These calculated values have been blurred a little, so none is exact

With approximate HSE06, we obtain for a nearest-neighbor pair of substitutional N on the O sublattice and a Fe_Ga substitution in monoclinic Ga2O3 (remark: the host may rearrange around Fe_Ga–N_O(+4); Fe_Ga–N_O(+4) may not be converged; Fe_Ga–N_O(+2) has rearranged away from the named sites; the host may rearrange around Fe_Ga–N_O(+2)) a transition level below conduction band (+4/+2) of 3.65 eV.
With approximate HSE06, we obtain for oxygen in place of one nitrogen atom in β-Si3N4 (remark: the host may rearrange around O_N(-1); the host may rearrange around O_N(-3); some electrons of O_N(-3) may be the host's own) a ε(-1/-3) measured down from the conduction band edge of 0.42 eV.
With approximate HSE06, we obtain for a complex of Cl in place of one S atom and a V_S vacancy in molybdenite (MoS2) (P63/mmc) an energy of the 0/-1 transition below the conduction band bottom of 0.17 eV.
With approximate HSE06, we obtain for Hf replacing a La atom next to an extra, interstitial O atom in hexagonal La2O3 (remark: the host may rearrange around Hf_La–O_i(-3)) a transition level below conduction band (-1/-3) of -0.11 eV.